{"compound": "film of Ti₃Cu₄ on GaP(110)", "method": "ML-DFT (r2SCAN)", "interface energy [J m⁻²]": -0.43}
{"compound": "Ru2Si on GaAs(001)", "method": "ML-DFT (r2SCAN)", "interface energy [J m⁻²]": 1.13}
{"compound": "film of Au₂Ga on Ga₂AsSb(001)", "method": "ML-DFT (r2SCAN)", "interface energy [J m⁻²]": 0.36}
{"compound": "film of YSn₃ on ZnO(0001)", "method": "ML-DFT (r2SCAN)", "interface energy [J m⁻²]": -2.08}
{"compound": "film of CaGe on AlSb(001)", "method": "ML-DFT (r2SCAN)", "interface energy [J m⁻²]": -0.15}
{"compound": "TaNi2Ga on O-terminated diamond(110)", "method": "ML-DFT (r2SCAN)", "interface energy [J m⁻²]": -1.69}
{"compound": "film of Pd₂B on Cd₂SeTe(001)", "method": "ML-DFT (r2SCAN)", "interface energy [J m⁻²]": 0.62}
{"compound": "film of Ti₄P₃ on O-terminated diamond(100)", "method": "ML-DFT (r2SCAN)", "interface energy [J m⁻²]": -4.02}
{"compound": "film of YIr on 4H-SiC(0001̄)", "method": "ML-DFT (r2SCAN)", "interface energy [J m⁻²]": 1.26}
{"compound": "film of MnSi on InGaAs₂(001)", "method": "ML-DFT (r2SCAN)", "interface energy [J m⁻²]": 2.12}
{"compound": "film of PdIn on AlSb(001)", "method": "ML-DFT (r2SCAN)", "interface energy [J m⁻²]": 0.44}
{"compound": "film of MoNi₃ on InAs(110)", "method": "ML-DFT (r2SCAN)", "interface energy [J m⁻²]": 0.90}
{"compound": "film of YB₁₂ on InAlP₂(001)", "method": "ML-DFT (r2SCAN)", "interface energy [J m⁻²]": 1.30}
{"compound": "film of PdSb₂ on Si(110)", "method": "ML-DFT (r2SCAN)", "interface energy [J m⁻²]": 0.72}
{"compound": "film of ScNi on GaN(0001)", "method": "ML-DFT (r2SCAN)", "interface energy [J m⁻²]": -0.20}
{"compound": "film of BeAu on O-terminated diamond(111)", "method": "ML-DFT (r2SCAN)", "interface energy [J m⁻²]": -6.12}
{"compound": "film of NbSi₂ on O-terminated diamond(110)", "method": "ML-DFT (r2SCAN)", "interface energy [J m⁻²]": -1.55}
{"compound": "Sc3In on AlGaAs2(001)", "method": "ML-DFT (r2SCAN)", "interface energy [J m⁻²]": -1.24}
{"compound": "film of YPt₂ on AlN(0001)", "method": "ML-DFT (r2SCAN)", "interface energy [J m⁻²]": 1.56}
{"compound": "AuGa2 on Ge(001)", "method": "ML-DFT (r2SCAN)", "interface energy [J m⁻²]": 0.70}
{"compound": "film of LaNi₃ on AlSb(110)", "method": "ML-DFT (r2SCAN)", "interface energy [J m⁻²]": -0.54}
{"compound": "Y2C on ZnO(000-1)", "method": "ML-DFT (r2SCAN)", "interface energy [J m⁻²]": -6.79}
{"compound": "film of ZrSi on ZnSe(001)", "method": "ML-DFT (r2SCAN)", "interface energy [J m⁻²]": 0.17}
{"compound": "film of Au on AlGaSb₂(110)", "method": "ML-DFT (r2SCAN)", "interface energy [J m⁻²]": 0.10}